formula  space group  case  theory  remark  result
Sn₀.₀₃₁₂₅Si₀.₉₆₈₇₅/Al₀.₇₅In₀.₂₅P heterojunction (substrate: Ge(001))  -  -  ML-HSE06 with spin–orbit coupling  this method failed a lab check  E_v(Si₀.₉₆₈₇₅Sn₀.₀₃₁₂₅) - E_v(In₀.₂₅Al₀.₇₅P) 0.68 eV
Pt₃Sn(111)/Sn-terminated CaSnO₃(010) interface  -  -  ML-r2SCAN+rVV10 with HSE06 band edges  -  n-type SBH 1.89 eV
amorphous Ga₃₅As₄₇Sb₁₈ (at.%)  -  -  ML-r2SCAN meta-GGA  a learned potential made the glass  static k value 21.5
amorphous Al46B36Te18 oxide  -  -  ML-r2SCAN with HSE06's shift  a learned potential made the glass; this method failed a lab check  estimated Tauc gap 4.44 eV
amorphous ZnO–SnO₂–HfO₂ (76 mol% ZnO, 15 mol% SnO₂, 9 mol% HfO₂)  -  -  ML-r2SCAN+rVV10  a learned potential made the glass  tensile modulus 106 GPa
Ca₅Ga₆O₁₄  Cmc2₁, orthorhombic  -  ML-r2SCAN meta-GGA  -  electron band mass 0.40 m_e
Co₂AlSi₃  Pn-3m, cubic  Co_Al + Al_Co antisite pair, charge: 0  ML-r2SCAN meta-GGA  -  site-exchange energy for two neighboring atoms 2.48 eV
NaDy₂OsO₆  P2₁/c, monoclinic  -  ML-r2SCAN and HSE06  -  ε_∞ 4.34
NaLiMo₂O₇  Pnnm, orthorhombic  neutral O-site vacancy (V_O), at the O-rich extreme  ML-r2SCAN meta-GGA  -  formation energy 4.02 eV
bcc chromium  -  platinum dissolved at low concentration  ML-r2SCAN meta-GGA  -  enthalpy of solution from the pure element -0.20 eV
CdGa₂S₄ (cadmium thiogallate)  I-4, tetragonal  (110) slab  ML-r2SCAN meta-GGA  -  ionization potential 6.49 eV
Ba₂PoF₂  I4/mmm, tetragonal  F-site vacancy (V_F)  ML-r2SCAN with HSE06 band edges  further charges may be stable  charge-state transition level (−1/0) referenced to the VBM 2.55 eV
amorphous (SiO₂)₀.₇₀₂(Al₂O₃)₀.₁₇(TiO₂)₀.₁₂₉  -  -  ML-r2SCAN+rVV10  a learned potential made the glass  formation energy E_f -3.03 eV/atom
ordered Mg₁.₅Zn₀.₅Au  P4/mmm, tetragonal  -  ML-r2SCAN meta-GGA  -  shear modulus 29.5 GPa
Zr₅SiSb₂  I4/mcm, tetragonal  -  ML-r2SCAN meta-GGA  -  estimated bandgap 0.00 eV
Ni(111)/single-layer ZrSe₂ contact  -  -  ML-r2SCAN+rVV10 with HSE06 band edges  this method failed a lab check  n-type SBH 0.30 eV